These calculated values have been blurred a little, so none is exact.

When the crystalline Hf₃AlC₄/amorphous Al₂O₃ interface, with 4.5 interfacial O atoms per nm² (remark: a learned potential made the glass) is treated with approximate r²SCAN, the unrelaxed interfacial separation energy per unit area is 3.44 J/m^2.
The entry for interstitial boron diffusion in LiTaO₃ (R3c, rhombohedral, +3 charge state) records the approximate r²SCAN [1 2 -1] migration barrier as 0.75 eV.
The predicted electron SBH shift for Se for Si in the film (site 12, with 4 Ti and 1 Si as neighbours) at a contact of amorphous Ti0.50Si0.50 on Si, wide sample 5, using approximate r2SCAN (VASP, relaxed), is about 0.12 eV.
Our approximate HSE06 estimate of the (0/2-) defect level above the top of the valence band for a complex of a substitutional gallium impurity at the magnesium site and a substitutional nitrogen impurity at the oxygen site in B1 MgO is 5.8 eV.
Based on approximate r²SCAN, the peak energy of the highest guest-atom jump for diffusion of the F_O-V_O complex in HfO₂ (P2₁/c, monoclinic, +3 charge state) (remark: The guest and the vacancy have formal charges of one sign, so they may repel, and be kept together only by the definition) is estimated at about 1.5 eV.
For the E_seg per defect of a Σ11(113) grain boundary in Cu with C in hole 1 and C in hole 3, in a 3-fold cell, approximate r2SCAN (VASP, on a learned potential's structure, cutoff ev: 450, mesh ang: 32) yields about -0.74 eV.
The approximate r²SCAN unrelaxed interfacial separation energy per unit area for CoY on amorphous SiO2 (remark: a learned potential made the glass) is about 2.4 J/m^2.
The approximate r²SCAN number for the ΔG_seg at grain boundaries of the Ni(Ti) alloy at 900 K is about -0.25 eV.
For interstitial vanadium diffusion in BeO (P6₃mc, wurtzite, +2 charge state, unpaired electrons: 3), the upper-bound migration barrier for 3D percolation at the approximate r²SCAN level of theory is about 2.09 eV.
In approximate r2SCAN (Ansatz, on a learned potential's structure, mesh ang: 32), the E_seg per defect associated with a (10-12) grain boundary in Ru with S substituted at the small-volume site is about -1.91 eV.
Property: valence band offset of SrTiO₃ with respect to Ca₃WO₆; system: the cubic SrTiO₃ (110)/monoclinic Ca₃WO₆ (010) interface; approximate r2SCAN+rVV10 with HSE06 band edges value: about 0.42 eV.
Density functional theory with approximate r²SCAN puts the ΔE relative to the closest pair (lowest found, q = 0, d = 4.01 Å) for a complex of substitutional bismuth and substitutional indium in alpha-Ge at 0.15 eV.
Approximate r2SCAN with HSE06 band edges predicts the n-SBH for a Mo₃Si/Si (110) Schottky junction, with segregated Ag (remark: this method failed its lab check) to be 0.27 eV.
Within the approximate PBE0 approximation, the (-/2-) defect level above the top of the valence band for a complex of a substitutional silicon impurity at the lanthanum site and a missing oxygen atom in hexagonal La₂O₃ takes the value about 4.6 eV.
Property: valence band offset of Cd₀.₈₇₅Mg₀.₁₂₅S with respect to MgSe; system: the interface of Mg₀.₁₂₅Cd₀.₈₇₅S with MgSe, strained to InP (001); approximate HSE06 with spin–orbit coupling value: 0.26 eV.
Within the approximate HSE06 approximation, the (+/0) defect level above the top of the valence band for fluorine at an interstitial site in m-HfO₂ (remark: F_i(+1) can rearrange into a lower defect; the host may rearrange around F_i(0); F_i can rearrange into a lower defect) takes the value 0.3 eV.
The approximate r²SCAN (2+/0) defect level above the top of the valence band for Zr on Sc's site next to Zr on Sc's site in cubic Sc2O3 (Ia-3) is about 4.11 eV.
